{"compound": "tetragonal V5GaSi2", "space_group": "I4/mcm, #140", "method": "ML-r2SCAN", "ε2^inter(0.5 eV)": 77}
{"compound": "tetragonal Rb21Ge2Br3Cl6O9", "space_group": "I4/mmm, #139", "method": "ML-r2SCAN+rVV10 shifted to the HSE06 gap", "nc(589 nm)": 1.70}
{"compound": "trigonal La4Sm3BiTe4O24", "space_group": "P-31c, #163", "method": "ML-r2SCAN", "DOS-weighted average phonon frequency ωav [cm^-1]": 338}
{"compound": "trigonal Cs3Sc(PO4)2", "space_group": "P-3m1, #164", "method": "ML-r2SCAN with spin–orbit coupling", "magnitude of the conduction-band spin splitting [meV]": 0.0}